Every entry in this file is a machine-learned estimate of what the listed functional would return, not a calculated or measured result. Some random noise has been added.

Modelling an extra Cu atom between lattice sites placed at the amorphous Y0.8Sr0.2O1.4-on-Si(001) interface (remark: an idealized interface; a learned potential made the glass) with estimated r2SCAN, one finds that the segregation energy per dopant atom is -0.4 eV.
This section concerns a single C atom replacing Mo and the V_S defect in adjacent positions in the MoS2 (P63/mmc) lattice, whose pair binding energy (energy of the isolated neutral defects minus that of the neutral pair) in estimated HSE06 is 1.6 eV.
The estimated HSE06 prediction for the pairwise binding energy of the N monovacancy in GaN (P63mc) after capturing the Mn interstitial (remark: all defects neutral) is about 2.57 eV.
With exchange and correlation described by estimated HSE06, the pair binding energy (energy of the isolated neutral defects minus that of the neutral pair) for an extra Pd atom between lattice sites paired with Pd at a site normally held by B at nearest-neighbour distance in zinc-blende BAs is 1.8 eV.
Entry for an interstitial Au atom paired with Al occupying one Ge site at nearest-neighbour distance in quartz-type GeO2 (remark: all defects neutral): estimated HSE06 binding energy = 2.5 eV.
For the pair dissociation energy (energy needed to split the neutral pair into isolated neutral defects) for a pair of adjacent defects in La2O3 comprising the Sc_i defect and an extra Pd atom between lattice sites, the estimated HSE06 value is 1.5 eV.
Within estimated r2SCAN, the dopant segregation energy for a substitutional N atom at the boundary between Si(110) and a film of Sb (remark: an idealized interface) comes to about -1.4 eV.
We report the estimated HSE06 neutral complex binding energy for the nearest-neighbour pair of a single F atom replacing Si and Ru on the Si sublattice in Si (Fd-3m) as 2.5 eV.
Method: estimated r2SCAN+rVV10; property: film-substrate work of separation (including relaxation, with the impurity remaining on the surface where it is more stable); structure: Al(001) in contact with SrVO3(110) (cubic perovskite structure) across an interface containing Si at a dose of 5.7e14 cm^-2 (remark: this method has passed no lab check, and failed one on pairs that react); value: 1.1 J/m².
For the defect-defect binding energy of an added Zr atom on top of the layer in the first coordination shell of the Sc adatom in monolayer MoSe2 (remark: all defects neutral), estimated HSE06 yields 2.72 eV.
When Cu(111) on Zr-ended ZrB2(0001) (aluminium diboride structure) with C at 0.42 monolayer coverage where the two meet (remark: not checked against measurements) is treated with estimated r2SCAN, the relaxed work of separation (cost per unit area of detaching the film, with the impurity on the more favourable face) is 3.2 J/m².
The estimated r2SCAN data give the relaxed work of separation (cost per unit area of detaching the film, with the impurity on the more favourable face) for TiN(001) on anti-CdI2-type Ta2C(01-11) with H at 4.8 atoms per nm² where the two meet (remark: not checked against measurements) as 1.4 J/m2.
If you need the pairing energy (isolated neutral defects minus neutral pair, positive if bound) for the Ti interstitial and an extra Ti atom between lattice sites in adjacent positions in the zinc-blende ZnSe lattice, estimated HSE06 gives about 1.69 eV.
For the Mo interstitial where BaGe6 (relaxed from COD 4341768) meets Si(001) (remark: an idealized interface), estimated r2SCAN gives the segregation energy as -1.5 eV.
The estimated HSE06 prediction for the binding energy (separated minus paired, all defects neutral) of a single S interstitial in the first coordination shell of Na at a site normally held by Si in SiGe, ordered as zinc blende (the real alloy is random) is 2.67 eV.
